- In0.3125Ga0.6875As/AlAs0.0625P0.9375 interface, coherently strained to (001)-oriented In0.25Al0.75As: ML-HSE06+SOC (remark: this method failed a lab check) conduction-band offset (AlAs0.0625P0.9375 minus In0.3125Ga0.6875As) 0.11 eV
- Si0.65625Ge0.34375/Si0.03125Ge0.96875 interface, coherently strained to (001)-oriented AlAs0.9375P0.0625: ML-HSE06+SOC (remark: this method failed a lab check) conduction-band offset (Si0.03125Ge0.96875 minus Si0.65625Ge0.34375) 0.42 eV
- In0.125Al0.875P/Al0.25Ga0.75Sb interface, coherently strained to (001)-oriented In0.0625Ga0.9375As: ML-HSE06+SOC (remark: this method failed a lab check) conduction-band offset (Al0.25Ga0.75Sb minus In0.125Al0.875P) 0.33 eV
- In0.375Al0.625As0.5Sb0.5/AlAs0.0625Sb0.9375 interface, coherently strained to (001)-oriented InP: ML-HSE06+SOC (remark: this method failed a lab check) conduction-band offset (AlAs0.0625Sb0.9375 minus In0.375Al0.625As0.5Sb0.5) -0.04 eV
- Mg0.3125Cd0.125Zn0.5625O/Mg0.125Zn0.875O interface, coherently strained to (0001)-oriented GaN: ML-HSE06+SOC (remark: this method failed a lab check) conduction-band offset (Mg0.125Zn0.875O minus Mg0.3125Cd0.125Zn0.5625O) 0.08 eV
- Cd0.1875Mg0.8125S/Al0.4375Ga0.5625As0.25Sb0.75 interface, coherently strained to (001)-oriented In0.625Al0.375As: ML-HSE06+SOC (remark: this method failed a lab check) conduction-band offset (Al0.4375Ga0.5625As0.25Sb0.75 minus Cd0.1875Mg0.8125S) 0.26 eV
- AlP0.5Sb0.5/In0.75Al0.25As interface, coherently strained to (001)-oriented InAs: ML-HSE06+SOC (remark: this method failed a lab check) conduction-band offset (In0.75Al0.25As minus AlP0.5Sb0.5) -0.48 eV
- In0.75Ga0.25As/AlAs0.25Sb0.75 on AlAs0.5Sb0.5(001): ML-HSE06+SOC (remark: this method failed a lab check) conduction-band offset (AlAs0.25Sb0.75 minus In0.75Ga0.25As) 1.06 eV
- In0.25Al0.125Ga0.625As/GaAs on GaAs(001): ML-HSE06+SOC (remark: this method failed a lab check) conduction-band offset (GaAs minus In0.25Al0.125Ga0.625As) 0.11 eV
- In0.9375Ga0.0625As/AlSb interface, coherently strained to (001)-oriented AlAs0.375Sb0.625: ML-HSE06+SOC (remark: this method failed a lab check) conduction-band offset (AlSb minus In0.9375Ga0.0625As) 1.20 eV
- In0.9375Ga0.0625As0.375P0.625/Zn0.25Cd0.125Mg0.625Se interface, coherently strained to (001)-oriented InAs0.875P0.125: ML-HSE06+SOC (remark: this method failed a lab check) conduction-band offset (Zn0.25Cd0.125Mg0.625Se minus In0.9375Ga0.0625As0.375P0.625) 0.76 eV
- Al0.625Ga0.375As/GaAs0.8125P0.1875 interface, coherently strained to (001)-oriented InP: ML-HSE06+SOC (remark: this method failed a lab check) conduction-band offset (GaAs0.8125P0.1875 minus Al0.625Ga0.375As) -0.40 eV
- Al0.375Ga0.625As/Al0.375Ga0.625As0.5P0.5 interface, coherently strained to (001)-oriented AlAs0.6875Sb0.3125: ML-HSE06+SOC (remark: this method failed a lab check) conduction-band offset (Al0.375Ga0.625As0.5P0.5 minus Al0.375Ga0.625As) -0.04 eV
- In0.125Al0.875As/In0.125Ga0.875As interface, coherently strained to (001)-oriented GaAs: ML-HSE06+SOC (remark: this method failed a lab check) conduction-band offset (In0.125Ga0.875As minus In0.125Al0.875As) -0.29 eV
- Hg0.625Cd0.375Se/GaP0.0625Sb0.9375 interface, coherently strained to (001)-oriented In0.5Al0.5As: ML-HSE06+SOC (remark: this method failed a lab check) conduction-band offset (GaP0.0625Sb0.9375 minus Hg0.625Cd0.375Se) 1.37 eV
- Hg0.125Cd0.3125Mg0.5625S0.75Te0.25/GaAs interface, coherently strained to (001)-oriented Al0.4375Ga0.5625P: ML-HSE06+SOC (remark: this method failed a lab check) conduction-band offset (GaAs minus Hg0.125Cd0.3125Mg0.5625S0.75Te0.25) 0.48 eV